Estimated by a model fitted to DFT

Task: estimate the ML-HSE06 result for the 1NN complex of N on the O sublattice with Sc occupying one Hf site in monoclinic HfO2.
Answer: binding energy (positive if they attract) (between neutral defects) 1.64 eV

Q: What does ML-HSE06 give for substitutional Zn on the Al site and Mg substituting for Al side by side in θ-Al2O3 (remark: shallow levels aren't counted)?
A: The transition level above valence band (+1/0) is 0.27 eV.

Task: estimate the ML-estimated DFT-HSE06 result for a defect pair of a vanadium interstitial and Mo replacing Ga in beta-Ga2O3.
Answer: binding energy of the complex (isolated defects minus complex) for (Mo_Ga–vanadium_i) (q = +2) formed from Mo_Ga (q = 0) + vanadium_i (q = +2) 0.3 eV

Q: What does estimated HSE06 give for the nearest-neighbour configuration of the Te-on-C substitution and the Ca-on-C substitution in 4H-SiC?
A: The binding energy of the complex formed via Ca_C(+1) + Te_C(+2) → Ca_C–Te_C(+3) is 0.24 eV.